Estimated by a model fitted to DFT

With ML-predicted r2SCAN+rVV10, we obtain for P6/mmm NbAu2(11-20) on P63/mmc Hf2S(10-12) an ideal work of separation of 3.71 J/m².

With ML-predicted r2SCAN+rVV10, we obtain for P6$_{3}$/mmc vanadium aluminum carbide (0001) grown on P6/mmm scandium diboride (0001) an ideal work of separation of 6.95 J/m².

With ML-predicted r2SCAN+rVV10, we obtain for Pm$\bar{3}$m Ti$_{3}$InN(111) grown on P6$_{3}$/mmc osmium(0001) an ideal work of separation of 5.15 J/m².

Calculations on Fm$\bar{3}$m tantalum carbide (100) grown on I4/mcm ditantalum silicide (211) with ML-predicted r2SCAN+rVV10 yield an ideal work of separation of 2.93 J/m².

With ML-predicted r2SCAN+rVV10, we obtain for I4/mmm VNi3(112) on Fm-3m RbI(110) (remark: this method failed a lab check: work of separation) an ideal work of separation of 0.64 J/m².

With ML-predicted r2SCAN+rVV10, we obtain for diniobium carbide (0001) (anti-CdI2 structure) covered by zirconium(0001) (remark: this method has passed no lab check, and failed one on pairs that react) an ideal work of separation of 4.47 J/m².

Calculations on Fddd titanium digermanide (010) grown on P4$_{1}$2$_{1}$2 silica(101) with ML-predicted r2SCAN+rVV10 (remark: this method failed a lab check: work of separation) yield an ideal work of separation of 2.15 J/m².

With ML-predicted r2SCAN+rVV10, we obtain for R-3m Ca2PI(0001) on Ama2 Sr2SnS4(100) an ideal work of separation of 0.17 J/m².

With ML-predicted r2SCAN+rVV10, we obtain for I4/mmm molybdenum disilicide (001) grown on P4/nmm bismuth oxychloride (001) (remark: this method failed a lab check: work of separation) an ideal work of separation of 0.43 J/m².

Calculations on I4/mmm indium(101) grown on Pnma SrNbO$_{3}$(010) with ML-predicted r2SCAN+rVV10 yield an ideal work of separation of 1.15 J/m².

With ML-predicted r2SCAN+rVV10, we obtain for I41/amd YSi2(101) on P-3m1 Ti2O(0001) an ideal work of separation of 3.75 J/m².

With ML-predicted r2SCAN+rVV10, we obtain for Pm$\bar{3}$m Cu$_{3}$Au(111) grown on F$\bar{4}$3m boron nitride (111)B (remark: this method failed a lab check: work of separation) an ideal work of separation of 1.84 J/m².

With ML-predicted r2SCAN+rVV10, we obtain for Pm$\bar{3}$m ZrRh$_{3}$(100) grown on P6/mmm LaGa$_{2}$(10$\bar{1}$1) an ideal work of separation of 3.7 J/m².

Calculations on Cmcm Fe$_{3}$Al$_{2}$Si$_{4}$(001) grown on R$\bar{3}$m SrSn$_{2}$As$_{2}$(0001) with ML-predicted r2SCAN+rVV10 yield an ideal work of separation of 1.31 J/m².

Calculations on P2$_{1}$/m Pt$_{6}$Si$_{5}$(001) grown on P4$_{2}$/mnm magnesium fluoride (100) with ML-predicted r2SCAN+rVV10 (remark: this method failed a lab check: work of separation) yield an ideal work of separation of 0.36 J/m².

Calculations on Pm$\bar{3}$m TmTl(111) grown on R$\bar{3}$c praseodymium aluminate (0001) with ML-predicted r2SCAN+rVV10 (remark: this method failed a lab check: work of separation) yield an ideal work of separation of 1.78 J/m².

With ML-predicted r2SCAN+rVV10, we obtain for P6$_{3}$/mcm Sc$_{5}$Si$_{3}$(0001) grown on I4/mmm molybdenum disilicide (110) an ideal work of separation of 2.98 J/m².

Calculations on Cmcm ZrSi2(001) on Fm-3m YB12(110) with ML-predicted r2SCAN+rVV10 yield an ideal work of separation of 2.97 J/m².

With ML-predicted r2SCAN+rVV10, we obtain for Fm-3m Pd(111) on P63/mmc Na3Sb(0001) (remark: this method failed a lab check: work of separation) an ideal work of separation of 1.48 J/m².

Calculations on P$\bar{6}$2m Pd$_{2}$Ge(10$\bar{1}$0) grown on P4$_{2}$/mnm ruthenium dioxide (100) with ML-predicted r2SCAN+rVV10 yield an ideal work of separation of 1.76 J/m².

Calculations on Fm$\bar{3}$m cadmium oxide (100) grown on F$\bar{4}$3m copper(I) iodide (110) with ML-predicted r2SCAN+rVV10 yield an ideal work of separation of 0.43 J/m².

With ML-predicted r2SCAN+rVV10, we obtain for Pm$\bar{3}$m Ti$_{3}$InN(100) grown on Imma BaAg$_{2}$(011) an ideal work of separation of 1.34 J/m².

With ML-predicted r2SCAN+rVV10, we obtain for Pm$\bar{3}$m TmMg(100) grown on Fm$\bar{3}$m terbium arsenide (100) an ideal work of separation of 2.15 J/m².

With ML-predicted r2SCAN+rVV10, we obtain for P6$_{3}$/mmc zinc(0001) grown on Fm$\bar{3}$m sodium bromide (100) (remark: this method failed a lab check: work of separation) an ideal work of separation of 0.36 J/m².

Calculations on P63/mmc PtSb(10-10) on Pna21 ZnCl2(100) with ML-predicted r2SCAN+rVV10 (remark: this method failed a lab check: work of separation) yield an ideal work of separation of 0.39 J/m².

Calculations on P-6m2 WC(10-11) on P6/mmm YB2(11-20) with ML-predicted r2SCAN+rVV10 yield an ideal work of separation of 4.36 J/m².

With ML-predicted r2SCAN+rVV10, we obtain for Pm$\bar{3}$m potassium zinc fluoride (100) grown on Pm$\bar{3}$m uranium trioxide (100) an ideal work of separation of 0.99 J/m².

With ML-predicted r2SCAN+rVV10, we obtain for P$\bar{3}$m1 tantalum hemicarbide (0001) grown on Fm$\bar{3}$m dysprosium dihydride (111) an ideal work of separation of 2.58 J/m².

With ML-predicted r2SCAN+rVV10, we obtain for Cmcm CaTi2O4(010) on Pm-3m YAg(111) an ideal work of separation of 2.16 J/m².

With ML-predicted r2SCAN+rVV10, we obtain for P2$_{1}$/c arsenic trisulfide (010) grown on Immm cesium peroxide (010) an ideal work of separation of 0.42 J/m².

Calculations on Fd-3m LuRh2(100) on Im-3m K(110) with ML-predicted r2SCAN+rVV10 yield an ideal work of separation of 1.24 J/m².

With ML-predicted r2SCAN+rVV10, we obtain for P6$_{3}$/mmc erbium(0001) grown on Pm$\bar{3}$m MgPd(100) an ideal work of separation of 3.5 J/m².